Surrogate-model predictions (not first-principles results):

When Zn2SiTe4 in I-42m, #121 is calculated with ML-DFT-r2SCAN, the slope of E_g versus pressure is -88 meV/GPa.

We ran ML-DFT-r2SCAN on Mg4TeO7 in F-43m, #216 and found that its slope of E_g versus pressure is 46 meV/GPa.

When AlBe3N3 in P21/c, #14 is calculated with ML-DFT-r2SCAN, the slope of E_g versus pressure is 7 meV/GPa.

We ran ML-r2SCAN+U on LuV3P4O16 in C2/m, #12 and found that its slope of E_g versus pressure is -4 meV/GPa.

When VNaF6 in C2/m, #12 is calculated with ML-DFT-r2SCAN, the slope of E_g versus pressure is 1 meV/GPa.

We ran ML-r2SCAN+rVV10 on BaSbSe2Cl in P-1 and found that its slope of E_g versus pressure is -99 meV/GPa.

We ran ML-DFT-r2SCAN on TiCs2S2 in Pm, #6 and found that its slope of E_g versus pressure is -1 meV/GPa.